Estimates for ideal, clean interfaces

Q: What does ML-predicted r²SCAN+rVV10 give for P21212 Pd7Se4(110) on R-3m RbDyO2(10-11) (remark: this method failed a lab check: work of separation)?
A: The work of separation is 0.9 J/m².

Q: What does ML-predicted r²SCAN+rVV10 give for Pm-3m TmIn3(100) on I41/amd ScPO4(110) (remark: this method failed a lab check: work of separation)?
A: The work of separation is 0.88 J/m².

Task: estimate the ML-predicted r²SCAN+rVV10 result for the cubic NaF(100)/wurtz-stannite Cu2CdSiS4(110) interface.
Answer: work of separation 0.29 J/m²

Q: What does ML-predicted r²SCAN+rVV10 give for the hexagonal Ti(0001)/tetragonal SrS2(001) interface (remark: this method failed a lab check: work of separation)?
A: The work of separation is 3.46 J/m².

Q: What does ML-predicted r²SCAN+rVV10 give for VC(001) (rock salt type) covered by Ca(111) (remark: this method has passed no lab check, and failed one on pairs that react)?
A: The work of separation is 1.95 J/m².

Task: estimate the ML-predicted r²SCAN+rVV10 result for the hexagonal CdS(10-10)/cubic CaO(100) interface.
Answer: work of separation 0.68 J/m²

Q: What does ML-predicted r²SCAN+rVV10 give for the hexagonal Ta2AlC(0001)/cubic Li2Se(111) interface (remark: this method failed a lab check: work of separation)?
A: The work of separation is 1.03 J/m².

Task: estimate the ML-predicted r²SCAN+rVV10 result for Cmcm FeAl6(001) on R-3m YOF(0001) (remark: this method failed a lab check: work of separation).
Answer: work of separation 0.66 J/m²